Sn5S (Pmma) was studied in ML-HSE06 hybrid DFT, where its estimated band gap with spin-orbit coupling equals 0.00 eV.